ML-r2SCAN predicts that InRuLa (Pnma, #62) has an interband part of Im ε(ω) at a photon energy of 2 eV of 24.2.